{"formula": "MgNZr3", "sg": "Pmn21", "xc": "ML-DFT-r2SCAN", "volume-normalized absorption cross section of a small nanosphere in water (400–700 nm) [μm²/μm³]": 18}
{"formula": "Mg3TaPd12", "sg": "P4/mmm", "xc": "ML-DFT-r2SCAN", "volume-normalized absorption cross section of a small nanosphere in water (400–700 nm) [μm²/μm³]": 14}
{"formula": "Au2Ba6Rh4Se", "sg": "I4/mmm", "xc": "ML-DFT-r2SCAN", "volume-normalized absorption cross section of a small nanosphere in water (400–700 nm) [μm²/μm³]": 19}
{"formula": "Ag2Al7AuLa4Pd14", "sg": "P21", "xc": "ML-DFT-r2SCAN", "volume-normalized absorption cross section of a small nanosphere in water (400–700 nm) [μm²/μm³]": 22}
{"formula": "V3Cr11Pd5Ru3Rh2", "sg": "Pmmm", "xc": "ML-DFT-r2SCAN", "volume-normalized absorption cross section of a small nanosphere in water (400–700 nm) [μm²/μm³]": 10}
{"formula": "Sr3Ni4Sn4", "sg": "Immm", "xc": "ML-DFT-r2SCAN", "volume-normalized absorption cross section of a small nanosphere in water (400–700 nm) [μm²/μm³]": 27}
{"formula": "Ba2N8Th4Y3", "sg": "P-1", "xc": "ML-DFT-r2SCAN", "volume-normalized absorption cross section of a small nanosphere in water (400–700 nm) [μm²/μm³]": 14}
{"formula": "Ba2Ga3Ge4Ni", "sg": "P-4m2", "xc": "ML-DFT-r2SCAN", "volume-normalized absorption cross section of a small nanosphere in water (400–700 nm) [μm²/μm³]": 14}
{"formula": "B2Nb3Ru5SrZn12", "sg": "R-3m", "xc": "ML-DFT-r2SCAN", "volume-normalized absorption cross section of a small nanosphere in water (400–700 nm) [μm²/μm³]": 14}
{"formula": "Al4IrRh3", "sg": "P4/mmm", "xc": "ML-DFT-r2SCAN", "volume-normalized absorption cross section of a small nanosphere in water (400–700 nm) [μm²/μm³]": 17}
{"formula": "In6ScZr", "sg": "P4/mmm", "xc": "ML-DFT-r2SCAN", "volume-normalized absorption cross section of a small nanosphere in water (400–700 nm) [μm²/μm³]": 13}
{"formula": "PdPO", "sg": "P213", "xc": "ML-DFT-r2SCAN", "volume-normalized absorption cross section of a small nanosphere in water (400–700 nm) [μm²/μm³]": 18}
{"formula": "In2Pb", "sg": "C2/m", "xc": "ML-DFT-r2SCAN", "volume-normalized absorption cross section of a small nanosphere in water (400–700 nm) [μm²/μm³]": 6.3}
{"formula": "CuSe", "sg": "Pmma", "xc": "ML-DFT-r2SCAN", "volume-normalized absorption cross section of a small nanosphere in water (400–700 nm) [μm²/μm³]": 22}
{"formula": "Al2Au6Si", "sg": "R-3m", "xc": "ML-DFT-r2SCAN", "volume-normalized absorption cross section of a small nanosphere in water (400–700 nm) [μm²/μm³]": 15}
{"formula": "CaScPt4", "sg": "Cmmm", "xc": "ML-DFT-r2SCAN", "volume-normalized absorption cross section of a small nanosphere in water (400–700 nm) [μm²/μm³]": 14}